According to ML-DFT-r2SCAN, the ZrGe2–α-Ga2O3 (0001) interface has an interface energy of -2.4 J/m².

At the ML-DFT-r2SCAN level, the Pd2As–Si (110) interface, with P segregation shows an interface energy of -0.1 J/m².

According to ML-DFT-r2SCAN, the Ti3SiC2–AlGaN2 (000-1) interface has an interface energy of -1.8 J/m².

According to ML-DFT-r2SCAN, the Sc3Si5–AlGaN2 (000-1) interface has an interface energy of -0.1 J/m².

At the ML-DFT-r2SCAN level, the Fe2B–diamond (111) interface shows an interface energy of 4.4 J/m².

At the ML-DFT-r2SCAN level, the Mg2Au–InAs (001) interface shows an interface energy of 0.4 J/m².

At the ML-DFT-r2SCAN level, the NbAl3–CdTe (110) interface shows an interface energy of 1.4 J/m².

According to ML-DFT-r2SCAN, the GdSi–Ge (111) interface has an interface energy of -0.1 J/m².